Sr$_{3}$CaNb$_{2}$O$_{9}$ (P2$_{1}$/c)
functional: ML-hybrid DFT (HSE06)
clamped-ion dielectric permittivity ε(∞): 3.96

Ac$_{2}$Hf$_{2}$O$_{7}$ (Fd$\bar{3}$m), oxygen vacancy ($\mathrm{V_{O}}$)
functional: ML-DD-RSH-CAM
remark: further charges may be stable
(0/-) level relative to the valence band maximum: 6.18 eV

amorphous Si48Y31Ta21 oxynitride with 40% N
functional: ML-DFT (r2SCAN)
remark: a learned potential made the glass
formation energy: -2.39 eV/atom

BaBiCoRuO6 (Pc)
functional: ML-r²SCAN+U
effective mass of electrons: 5.0 m_e

cubic Sr$_{3}$SnO(100) on top of tetragonal dicobalt boride (110), lattice match 3
functional: ML-r²SCAN+rVV10
remark: this method failed a lab check
interface separation energy: 2.42 J/m²

GdYCu$_{2}$O$_{2}$S$_{2}$ (P4mm)
functional: ML-hybrid DFT (HSE06)
clamped-ion dielectric permittivity ε(∞): 6.06

Nb$_{3}$VMn$_{2}$ (P4/mmm), (211) slab
functional: ML-DFT (r2SCAN)
surface energy per unit area: 2.66 J/m²

indium monoselenide (0001) (P6$_{3}$/mmc) deposited on monoclinic HZO(001) [ferroelectric hafnia (100)]
functional: ML-r²SCAN+rVV10 with HSE06 band edges
valence band offset E$_{v}$(InSe) − E$_{v}$(HfZrO$_{4}$): 2.82 eV